a-Ge0.18Si0.11As0.09Te0.4Se0.22 / an ML model of a learned potential / mass density ρm 4.56 g/cc
a-Sr0.51Si0.27Ta0.22O1.6 / an ML model of a learned potential / mass density ρm 4.85 g/cc
87.6SiO2–9Al2O3–3.4La2O3 glass (mol%) / an ML model of a learned potential / mass density ρm 2.50 g/cc
amorphous Si47Ta43La10 oxide / an ML model of a learned potential / mass density ρm 4.77 g/cc
a-Al0.52Sc0.19La0.18Si0.11O1.555 / an ML model of a learned potential / mass density ρm 3.81 g/cc
a-SiLaOxNy (Si:La = 74:26, O:N = 94:6) / an ML model of a learned potential / mass density ρm 3.43 g/cc
a-As0.14Te0.03Se0.83 / an ML model of a learned potential / mass density ρm 4.20 g/cc
amorphous Sb oxynitride with 29% N / an ML model of a learned potential / mass density ρm 5.08 g/cc